# Surrogate-model predictions

| Compound | Space group | System | Theory | Remark | Result |
|---|---|---|---|---|---|
| La (0001) [P6_3/mmc] on KLaTe2 (0001) [R-3m] | - | - | ML-r2SCAN+rVV10 with HSE06 band edges | this method failed a lab check | Schottky barrier to the conduction band 0.78 eV |
| monoclinic MgTa2C3 | C2/m, No. 12 | - | ML-DFT (r2SCAN) | - | estimated electronic band gap 0.00 eV |
| hexagonal La(BiF4)3 | P6_3/m, No. 176 | - | ML-hybrid DFT (HSE06) | - | electronic part of the relative permittivity (ε_el) 3.05 |
| monoclinic Hf5O6 | P2_1/c, No. 14 | - | ML-r2SCAN+rVV10 | - | shear elastic modulus 121 GPa |
| TaFe2S2 homobilayer | - | - | ML-r2SCAN+rVV10 | this method failed a lab check | work of adhesion (W_ad) 0.364 J m-2 |
| VTc (100) [Pm-3m] on CsF (100) [Fm-3m] | - | - | ML-r2SCAN+rVV10 | this method failed a lab check | ideal work of separation (W_sep) 0.73 J m-2 |
| TcP3 (100) [Pnma] on RuGa2 (001) [Fddd] | - | - | ML-r2SCAN+rVV10 | this method failed a lab check | ideal work of separation (W_sep) 2.71 J m-2 |
| Pt2RhIn | Cmmm | - | ML-DFT (r2SCAN) | - | plasma frequency ω_p 5.83 eV |
| trigonal Ti11Sb12P3 | P3m1, No. 156 | - | ML-r2SCAN+rVV10, from the Fermi surface | - | mean plasma frequency 2.14 eV |
| Sm (0001) [P6_3/mmc] on Ca2AsI (0001) [R-3m] | - | - | ML-r2SCAN+rVV10 | this method failed a lab check | ideal work of separation (W_sep) 0.69 J m-2 |
| CaRu on amorphous HfO2 | - | - | ML-DFT (r2SCAN) | a learned potential made the glass | unrelaxed W_sep 2.59 J m-2 |
| monoclinic PdSbAs(100) slab | P2_1/c, No. 14 | - | ML-r2SCAN+rVV10 | - | surface energy σ 0.88 J m-2 |
| BAs (110) covered by ZrAl3 | - | - | ML-DFT (r2SCAN) | - | interfacial energy σ 1.24 J m-2 |
| trigonal La6Gd2O11 | P-3m1, No. 164 | - | ML-DFT (r2SCAN) | - | shear elastic modulus 38.6 GPa |
| Ca2Ta2O7 (110) [Fd-3m] on BaI2 (101) [Pnma] | - | - | ML-r2SCAN+rVV10 | this method failed a lab check | ideal work of separation (W_sep) 0.54 J m-2 |
| trigonal SrPbLa8Si6O26 | P3, No. 143 | - | ML-DFT (r2SCAN) | - | compression modulus 117 GPa |
| ML HfS2 supported on Tl (10-10) | - | - | ML-r2SCAN+rVV10 | - | unrelaxed work of adhesion 0.50 J m-2 |
| junction between Si0.25Ge0.75 and Si0.21875Ge0.78125 on Si(001) | - | - | ML-HSE06 with spin–orbit coupling | this method failed a lab check | CBO (second layer − the first layer) 0.02 eV |
| CuMn3(PO4)4 | Pm | - | ML-r2SCAN+U | - | compression modulus 57 GPa |
| monoclinic Ag2IrO3 | Pm, No. 6 | - | ML-DFT (r2SCAN) | - | estimated electronic band gap 0.00 eV |
| Cu (111) coating on MgCO3 (10−14) | - | - | ML-r2SCAN+rVV10 with HSE06 band edges | - | Schottky barrier to the conduction band 2.80 eV |
| monoclinic ZrTl2TeP2S5 | Cc, No. 9 | - | ML-r2SCAN+rVV10 | - | m_h* 1.56 m_e |
| Cs2GeO3 | P21/c | - | ML-GW (G0W0 from r2SCAN) | - | estimated electronic band gap 6.06 eV |
| RuAl (100) [Pm-3m] on SrF2 (111) [Fm-3m] | - | - | ML-r2SCAN+rVV10 | this method failed a lab check | ideal work of separation (W_sep) 0.83 J m-2 |
| P63/m Nb3Se4(11-20) on R-3m Ba3V2O8(0001) | - | - | ML-r2SCAN+rVV10 | this method failed a lab check | ideal work of separation (W_sep) 0.32 J m-2 |
| BaSc2Te4 | Pnma | (001) surface, from the bulk band edges | ML-DFT (r2SCAN) | - | ionisation energy 4.85 eV |
| In0.3125Al0.125Ga0.5625N/ZnO on GaN(0001) | - | - | ML-HSE06 with spin–orbit coupling | this method failed a lab check | VBO (first layer − the second layer) 0.15 eV |
| orthorhombic SrV2O(AsO4)2 | Pnma, No. 62 | - | ML-r2SCAN+U and HSE06 | - | electronic part of the relative permittivity (ε_el) 3.61 |
| C12H8Br2N2O4S | P-1 | - | ML-hybrid DFT (HSE06) | - | estimated electronic band gap 3.06 eV |
| Dy2MnPdO6 | P21/c | at 300 K | ML-DFT (r2SCAN) | - | isotopically pure lattice thermal conductivity 5.2 W/m-K |
| bilayer WS2 | - | - | ML-r2SCAN+rVV10 | this method failed a lab check | work of adhesion (W_ad) 0.344 J m-2 |
| monoclinic Mn2Pd2Cu2AlSi | C2/c, No. 15 | - | ML-DFT (r2SCAN) | - | formation energy -0.38 eV atom⁻¹ |